{"formula": "1L zirconium disulfide in contact with hafnium ditelluride", "xc": "ML-r2SCAN+rVV10 with HSE06 band edges", "remark": "this method failed a lab check", "electron barrier [eV]": 0.26}
{"formula": "MnAu3Zn", "sg": "C2/m", "xc": "ML-r2SCAN", "plasma frequency [eV]": 5.30}